Compound  Symmetry  Case  Theory  Remark  Result
V5Cu3Te8S  R3m  -  ML-r2SCAN+rVV10  -  G 28.0 GPa
monoclinic C5Nb6  C2/m, monoclinic  -  ML-r²SCAN  without LO-TO splitting  highest optical phonon frequency at Γ 691 cm^-1
monoclinic Rh48TiW23  Pm, monoclinic  -  ML-r²SCAN  -  ωp 3.30 eV
orthorhombic Ir2Te2Ti7  Imm2, orthorhombic  -  ML-r²SCAN  -  G 58 GPa
orthorhombic Si2Ta3Zr(120) surface  Fmm2, orthorhombic  -  ML-r²SCAN  -  E_surf 2.64 J/m2
orthorhombic LaPS  Pnma, orthorhombic  at 300 K  ML-r²SCAN  -  lattice thermal conductivity κl in the absence of isotopic disorder 5.1 W/(m·K)
TiO2(112) [I41/amd] grown on rhombohedral GeSb2Te4(0001)  -  -  ML-r2SCAN+rVV10 with HSE06 band edges  -  valence band offset (TiO2 relative to GeSb2Te4) -3.56 eV
triclinic Cl24CrFe2P6Ti3  P1, triclinic  -  ML-HSE  -  predicted Eg 2.01 eV
glassy Ti–Zn–N (71 at.% Ti, 16 at.% Zn and 13 at.% N)  -  -  ML-r²SCAN  a learned potential made the glass  mass density 5.05 g cm⁻³
glassy Mg–Te–S (38 at.% Mg, 24 at.% Te and 38 at.% S)  -  -  ML-r2SCAN+rVV10  a learned potential made the glass  elastic modulus (E) 39.5 GPa
rhombohedral IrTe8Ti3  R-3m, rhombohedral  -  ML-r2SCAN+rVV10  -  ΔEf -0.65 eV/atom
orthorhombic Hf3P9Ta2Zr4  Pmmm, orthorhombic  -  ML-r²SCAN  -  predicted Eg 0.00 eV